# Values estimated by a neural network for real and hypothetical materials

Interstitial H in MgZrN2 (space group R-3m) (in the growth that favours it most) was studied in ML-r2SCAN with HSE06 band edges (remark: further charges may be stable), where its ΔH_f (E_F = E_VBM + E_g/2) equals 0.7 eV.

Mg2ZnTe3 (space group Cc) was studied in ML-r2SCAN+rVV10, without spin-orbit coupling, over all directions, where its electron effective mass m* equals 0.19 m₀.

amorphous Zn52Al36Sb12 oxide was studied in ML-r2SCAN+rVV10 (remark: a learned potential made the glass), where its density equals 4.8 g/cm^3.

Within ML-r2SCAN+rVV10, Pm-3n Nb3Sn(100) on a R-3m Ba3V2O8(01-12) substrate (remark: this method failed a lab check) is found to have an ideal work of separation of 1.3 J m⁻².

Within ML-r2SCAN+U+rVV10, Cs3Sc3Ti4Cl18 (space group P-1) is found to have a hole effective mass of 14 m₀.

A V_Ta⁰ center in TaSbF10 (space group P-1) (Ta-rich regime) was studied in ML-r2SCAN+rVV10, where its energy of formation equals 16.5 eV.

a (100)-oriented AlZnBa3 surface (space group Pmc21) was studied in ML-r2SCAN, where its γ_surf equals 0.4 J m⁻².

Within ML-r2SCAN+rVV10, C7H9ClN4O4S (space group P-1) is found to have an estimated electronic band gap of 3.2 eV.

Within ML-r2SCAN, amorphous 84.5ZnO–12.4SnO2–3.1In2O3 (mol%) (remark: a learned potential made the glass) is found to have a static dielectric constant ε_0 of 13.

Within ML-r2SCAN+rVV10 with HSE06 band edges, I-42d CuInTe2(110) covered by Pm-3m VTc(110) (remark: this method failed a lab check) is found to have an electron injection barrier of 0.1 eV.

Within ML-r2SCAN, a pair of Mn_Fe and Fe_Mn antisite defects in FeMnNb6 (space group I4/mmm) (charge: 0) is found to have a site-exchange energy for two neighboring atoms of -0.2 eV.

A N_Se center in HfCu2Se3 (space group C2/m) was studied in ML-HSE06 (remark: further charges may be stable), where its trap level E_t − E_v (0/−) equals 0.0 eV.